## F-43m AlP(110) on Imma Zn2SnO4(100) [spinel (110)]
ML-r²SCAN+rVV10 with HSE06 band edges results
valence band step from Zn₂SnO₄ to AlP: 1.53 eV

## P-3m1 Cs2PtC2(10-10) on P-3m1 BaMg2Bi2(0001), fit 2
ML-r²SCAN+rVV10 with HSE06 band edges results
valence band step from BaMg₂Bi₂ to Cs₂PtC₂: 0.33 eV

## monoclinic Nb₂O₅(100) deposited on rhombohedral RbLaO₂(101̄4)
ML-r²SCAN+rVV10 with HSE06 band edges results
valence band step from RbLaO₂ to Nb₂O₅: -1.02 eV

## cubic NaCl(100) deposited on antiperovskite Sr₃BiN(110)
ML-r²SCAN+rVV10 with HSE06 band edges results
valence band step from Sr₃BiN to NaCl: -5.58 eV

## monoclinic MgMoO₄(010) deposited on β-Ba₂TiO₄(101̄)
ML-r²SCAN+rVV10 with HSE06 band edges results
valence band step from Ba₂TiO₄ to MgMoO₄: -0.84 eV

## orthorhombic BaPdS₂(110) deposited on rock-salt MgO(100)
ML-r²SCAN+rVV10 with HSE06 band edges results
valence band step from MgO to BaPdS₂: 2.14 eV

## Fm-3m Rb2S(110) on Cmcm La3TaO7(100)
ML-r²SCAN+rVV10 with HSE06 band edges results
valence band step from La₃TaO₇ to Rb₂S: 1.17 eV

## P42/mnm TiO2(110) on R-3m GeSb2Te4(0001)
ML-r²SCAN+rVV10 with HSE06 band edges results
valence band step from GeSb₂Te₄ to TiO₂: -2.98 eV

## tetragonal SrMoO₄(112) deposited on hexagonal InGaO₃(0001)
ML-r²SCAN+rVV10 with HSE06 band edges results
valence band step from InGaO₃ to SrMoO₄: -0.63 eV

## cubic ZrO₂(111) deposited on orthorhombic PtO₂(010)
ML-r²SCAN+rVV10 with HSE06 band edges results
valence band step from PtO₂ to ZrO₂: -0.96 eV

## F-43m ZnTe(110) on Immm K2PtS2(011)
ML-r²SCAN+rVV10 with HSE06 band edges results
valence band step from K₂PtS₂ to ZnTe: -0.46 eV

## trigonal SnSe₂(0001) deposited on tetragonal ZnGa₂S₄(100)
ML-r²SCAN+rVV10 with HSE06 band edges results
valence band step from ZnGa₂S₄ to SnSe₂: 1.62 eV

## orthorhombic AlGaN₂(100) [wurtzite (11-20)] deposited on hexagonal MoS₂(0001)
ML-r²SCAN+rVV10 with HSE06 band edges results
valence band step from MoS₂ to AlGaN₂: -0.88 eV

## tetragonal HfO₂(001) deposited on tetragonal CuGaSe₂(101)
ML-r²SCAN+rVV10 with HSE06 band edges results
valence band step from CuGaSe₂ to HfO₂: -3.67 eV

## orthorhombic Sr₂Ge(010) deposited on trigonal BaMg₂As₂(0001)
ML-r²SCAN+rVV10 with HSE06 band edges results
valence band step from BaMg₂As₂ to Sr₂Ge: 1.01 eV

## zinc-blende BeTe(110) deposited on cubic Y₃Al₅O₁₂(110)
ML-r²SCAN+rVV10 with HSE06 band edges results
valence band step from Y₃Al₅O₁₂ to BeTe: 3.66 eV

## tetragonal La₂O₂Te(101) deposited on cubic Ge(110)
ML-r²SCAN+rVV10 with HSE06 band edges results
valence band step from Ge to La₂O₂Te: -0.26 eV

## P-4m2 AlGaAs2(001) [zincblende (100)] on Pnma SrSnO3(010), fit 2
ML-r²SCAN+rVV10 with HSE06 band edges results
valence band step from SrSnO₃ to AlGaAs₂: 2.07 eV

## P-3m1 La2O3(0001) on Pm-3m BaSnO3(100)
ML-r²SCAN+rVV10 with HSE06 band edges results
valence band step from BaSnO₃ to La₂O₃: 0.59 eV

## orthorhombic BaZnF₄(110) deposited on hexagonal BeO(0001)A
ML-r²SCAN+rVV10 with HSE06 band edges results
valence band step from BeO to BaZnF₄: -0.70 eV

## P3121 GaPO4(0001) on P63/mmc WSe2(0001)
ML-r²SCAN+rVV10 with HSE06 band edges results
valence band step from WSe₂ to GaPO₄: -3.17 eV

## Fm-3m LiCl(100) on Pm-3m CsPbCl3(100)
ML-r²SCAN+rVV10 with HSE06 band edges results
valence band step from CsPbCl₃ to LiCl: -2.61 eV

## P42/nmc HfO2(101) on P42/nmc HfO2(100), fit 2
ML-r²SCAN+rVV10 with HSE06 band edges results
valence band step from the substrate to the film: 0.01 eV

## R-3m Bi2Se3(0001) on R-3m YOF(0001)
ML-r²SCAN+rVV10 with HSE06 band edges results
valence band step from YOF to Bi₂Se₃: 1.52 eV

## Pn-3m SiC2N4(110) on P-4m2 InGaAs2(100) [zincblende (110)]
ML-r²SCAN+rVV10 with HSE06 band edges results
valence band step from InGaAs₂ to SiC₂N₄: -2.22 eV

## R-3m NaHoS2(10-14) on P63mc ZnO(10-10)
ML-r²SCAN+rVV10 with HSE06 band edges results
remark: 4f levels left out
valence band step from ZnO to NaHoS₂: 0.74 eV

## cubic CeO₂(110) deposited on orthorhombic In₄Te₃(010)
ML-r²SCAN+rVV10 with HSE06 band edges results
valence band step from In₄Te₃ to CeO₂: -2.79 eV

## I-42d ZnGeP2(100) on Fd-3m C(100)
ML-r²SCAN+rVV10 with HSE06 band edges results
valence band step from C to ZnGeP₂: 0.55 eV

## R3m GeTe(11-20) on Pm-3m Ca3PN(100), fit 3
ML-r²SCAN+rVV10 with HSE06 band edges results
valence band step from Ca₃PN to GeTe: 0.10 eV

## rock-salt LiF(100) deposited on tetragonal SrS₂(100), coincidence cell 2
ML-r²SCAN+rVV10 with HSE06 band edges results
valence band step from SrS₂ to LiF: -5.86 eV

## rhombohedral AgScO₂(0001) deposited on cubic SiC₂N₄(100), coincidence cell 2
ML-r²SCAN+rVV10 with HSE06 band edges results
valence band step from SiC₂N₄ to AgScO₂: 1.48 eV

## P-3m1 Nd2O2S(0001) on Fm-3m PbTe(111), fit 3
ML-r²SCAN+rVV10 with HSE06 band edges results
remark: 4f levels left out
valence band step from PbTe to Nd₂O₂S: -1.68 eV